Approximate values: calculated results with some random noise added.

With the approximate r²SCAN functional, the complex binding energy (Cu<sub>Ga</sub><sup>-1</sup> + Li<sub>i</sub><sup>+1</sup> → (Cu<sub>Ga</sub>–Li<sub>i</sub>)<sup>0</sup>, positive if bound) for Cu on Ga's site next to interstitial Li in zinc-blende GaAs (F-43m) works out to 0.6 eV.
We consider 1L-ZrSe<sub>2</sub>/1L-SnS<sub>2</sub>, for which the approximate r²SCAN+rVV10 with HSE06 band edges CBM of ZrSe<sub>2</sub> relative to SnS<sub>2</sub> is 0.2 eV.
Within the approximate r²SCAN approximation, the segregation energy E<sub>seg</sub> from the Al<sub>0.25</sub>Ga<sub>0.75</sub>N interior for silicon substituted for aluminum or gallium at the interface between Al<sub>0.25</sub>Ga<sub>0.75</sub>N and the GaN(0001) substrate (impurity sheet density 0.95×10¹⁴ cm⁻²) takes the value about -0.07 eV.
The value we adopt for the approximate r²SCAN ideal work of separation with unrelaxed surfaces of crystalline Hf<sub>3</sub>VC<sub>4</sub> deposited on a-Al<sub>2</sub>O<sub>3</sub>, with 7 interfacial O atoms per nm² (remark: a learned potential made the glass) is about 2.2 J/m^2.
This section concerns W on Mo's site next to a vacancy of Mo in 2H-MoS2 (P63/mmc) (remark: W_Mo–v_Mo(-3) may not be converged), whose transition level ε(-2/-3) measured from the VBM in approximate r²SCAN is 0.78 eV.
In this work, the complex binding energy (neutral defects, positive if bound) for a pair made of a S-for-P substitution and a S-for-P substitution (S<sub>P</sub>–S<sub>P</sub>) in 3C-GaP (remark: the host may rearrange around S_P–S_P(0)) at the approximate HSE06 level is about 0.65 eV.
For reference, the approximate HSE06 CBM of In<sub>0.5</sub>Ga<sub>0.5</sub>P relative to GaAs for the interface between In<sub>0.5</sub>Ga<sub>0.5</sub>P and the GaAs(001) substrate is about 0.1 eV.
For diffusion of Mo-site Pt via Mo vacancies in bcc Mo, the vacancy–solute binding energy (positive values indicate attraction) expected from approximate r²SCAN is about 0.67 eV.
The complex binding energy (Ti<sub>Hf</sub><sup>0</sup> + Y<sub>Zr</sub><sup>0</sup> → (Ti<sub>Hf</sub>–Y<sub>Zr</sub>)<sup>0</sup>, positive if bound) obtained with approximate HSE06 for a pair made of a Ti-for-Hf substitution and an Y-for-Zr substitution (Ti<sub>Hf</sub>–Y<sub>Zr</sub>) in HfZrO<sub>4</sub> (#7, ordered alloy) is about 0.2 eV.
As for a pair made of a Si vacancy and interstitial Li (V<sub>Si</sub>–Li<sub>i</sub>) in alpha-quartz SiO<sub>2</sub> (remark: the host may rearrange around v_Si–Li_i(0)), the complex binding energy (neutral defects, positive if bound) with approximate HSE06 comes out at about 5.72 eV.
The approximate r²SCAN number for the lowest energy found at a separation of 4.52 Å relative to the nearest-neighbor pair (charge state 0) of As on Si's site next to In on Si's site in diamond cubic Si (Fd-3m) is about 0.4 eV.
The approximate r²SCAN+rVV10 with HSE06 band edges result for the CBM of BiBrTe relative to TiNBr of 1L-BiBrTe/1L-TiNBr is about 0.67 eV.
With exchange and correlation described by approximate r²SCAN (VASP, relaxed, k points: 6), the segregation energy relative to the bulk for Se for Si in plane 5 (site 1, with 1 Ge and 3 Si as neighbours) at a contact of amorphous Ti0.33(Si,Ge)0.67 on Si0.5Ge0.5, sample 4 is about -0.3 eV.
Approximate r²SCAN puts the vacancy–solute binding energy (positive values indicate attraction) for Ga migration by the vacancy mechanism in Ir (Fm-3m, fcc, on Ir's site, paired with a vacancy of Ir) at 0.08 eV.
The value we adopt for the approximate r²SCAN+rVV10 with HSE06 band edges VBM of ZrS<sub>2</sub> relative to PtSeS of 1L-PtSeS/1L-ZrS<sub>2</sub> (remark: this method failed a lab check: barrier for holes) is about -0.27 eV.
